Surrogate-model predictions

Crystal, Theory, Remark, Result
Pnma PbCl2(100) on R-3m SrNiF6(11-20), ML-predicted r²SCAN+rVV10, -, work of separation per unit area 0.39 J m-2
Pm-3m YPd3(111) on R3m MoS2(0001), ML-predicted r²SCAN+rVV10, this method failed a lab check: work of separation, work of separation per unit area 1.26 J m-2
orthorhombic PtO₂(010) grown on tetragonal SnO₂(110), ML-predicted r²SCAN+rVV10, -, work of separation per unit area 2 J m-2
interface between Zn(0001) and B-terminated MgB₂(101̄4), ML-predicted r²SCAN+rVV10, "this method has passed no lab check, and failed one on pairs that react", interface separation energy 1.42 J m-2
monoclinic Ni₃Sn₄(201̄) grown on orthorhombic ZrGeTe₄(010), ML-predicted r²SCAN+rVV10, this method failed a lab check: work of separation, work of separation per unit area 0.64 J m-2
tetragonal MnIr(110) grown on tetragonal BaNb₇O₉(001), ML-predicted r²SCAN+rVV10, -, work of separation per unit area 1.82 J m-2
tetragonal TaRu(101) grown on cubic ThGe(100), ML-predicted r²SCAN+rVV10, -, work of separation per unit area 3.13 J m-2
rhombohedral NaBiO₃(0001) grown on cubic GaAs(110), ML-predicted r²SCAN+rVV10, -, work of separation per unit area 0.33 J m-2